# Output of a DFT surrogate for possibly hypothetical materials (not calculations)

With ML-RPBE, we obtain for the (112) surface of Pt2MgGa in I4/mmm an adsorption energy of CH3 calculated with the RPBE functional of 0.97 eV. Calculations on a (112) slab of tetragonal Au4MnTe4 in No. 121 with ML-RPBE yield a DFT (RPBE) adsorption energy for N* of 1.95 eV. With ML-DFT (r2SCAN), we obtain for a (010) slab of monoclinic ZrTa5Co5 in No. 12 a DFT-r2SCAN adsorption energy of atomic fluorine of -2.39 eV. Calculations on a (0001) slab of hexagonal TaNi6In in No. 194 with ML-RPBE yield a DFT (RPBE) adsorption energy for H* of -0.63 eV. With ML-RPBE, we obtain for a (111) slab of cubic Rh3AlH in No. 221 an adsorption energy of COOH calculated with the RPBE functional of -0.86 eV. With ML-DFT (r2SCAN), we obtain for a (0001) slab of trigonal TiVCAs in No. 164 a DFT-r2SCAN adsorption energy of atomic hydrogen of -1.04 eV. Calculations on a (02-21) slab of rhombohedral Zr2VGaFe4 in No. 146 with ML-RPBE yield a DFT (RPBE) adsorption energy for O* of -2.22 eV. Calculations on a (012) slab of triclinic Ba2Fe5Ge4 in No. 2 with an ML model of the study of adsorption in HSE06 (starting from r²SCAN's structures) yield a HSE06 ΔE_ads(C) of 2.50 eV. Calculations on a (110) slab of monoclinic La3B2 in No. 6 with ML-RPBE yield a DFT (RPBE) adsorption energy for H* of -0.80 eV. Calculations on a (331) slab of cubic ZnMn3Te4 in No. 215 with ML-RPBE yield an adsorption energy of CO calculated with the RPBE functional of -0.36 eV. With ML-RPBE, we obtain for a (151) slab of orthorhombic YPd4As2 in No. 65 an adsorption energy of CO calculated with the RPBE functional of -1.05 eV. With an ML model of the study of adsorption in HSE06+D4 (starting from r²SCAN's structures), we obtain for a (100) slab of tetragonal ordered Hf0.8Ti0.2Rh in No. 87 a N adsorption energy (HSE06+D4) of -2.30 eV. With ML-DFT (r2SCAN), we obtain for a (111) slab of triclinic Mn2FeCu6Ni3Pt12 in No. 2 a DFT-r2SCAN adsorption energy of atomic hydrogen of -0.62 eV. Calculations on a (110) slab of tetragonal Pd8Ge in No. 139 with an ML model of the study of adsorption in HSE06 (starting from r²SCAN's structures) yield a ΔE_ads(CO) at the HSE06 level of -1.85 eV. Calculations on a (001) slab of monoclinic TiTa2UGe4 in No. 11 with an ML model of the study of adsorption in HSE06+D4 (starting from r²SCAN's structures) yield a H adsorption energy (HSE06+D4) of -0.54 eV. With ML-DFT (r2SCAN), we obtain for a (10-13) slab of hexagonal MnPd2Te2 in No. 194 an energy of adsorption of CO (r²SCAN meta-GGA) of -0.84 eV. With an ML model of the study of adsorption in HSE06+D4 (starting from r²SCAN's structures), we obtain for a (001) slab of orthorhombic Sr3Mo3Cr2 in No. 47 a ΔE_ads(HCOO) at the HSE06-D4 level of -3.32 eV. With ML-RPBE, we obtain for a (130) slab of orthorhombic Hf3VAs in No. 63 a DFT (RPBE) adsorption energy for N* of -2.83 eV. Calculations on a (011) slab of orthorhombic CaNiPt in No. 74 with ML-DFT (r2SCAN) yield a DFT-r2SCAN adsorption energy of atomic nitrogen of -0.72 eV. Calculations on a (100) slab of tetragonal Ta4Rh in No. 87 with an ML model of the study of adsorption in HSE06 (starting from r²SCAN's structures) yield a ΔE_ads(HCOO) at the HSE06 level of -3.36 eV. With ML-RPBE, we obtain for a (0001) slab of hexagonal Fe3Pt2BeC3 in No. 194 an adsorption energy of CO calculated with the RPBE functional of -1.19 eV. Calculations on the (10-11) surface of Ni3Pt6MoSn2Sb6 in P-62m with ML-DFT (r2SCAN) yield a DFT-r2SCAN adsorption energy of atomic sulfur of -1.10 eV. Calculations on a (101) slab of tetragonal BaScZn4P4 in No. 123 with ML-RPBE yield a DFT (RPBE) adsorption energy for H* of -0.13 eV. Calculations on a (211) slab of tetragonal Ca2Zn5Sn2 in No. 123 with an ML model of the study of adsorption in HSE06+D4 (starting from r²SCAN's structures) yield a H adsorption energy (HSE06+D4) of -0.21 eV.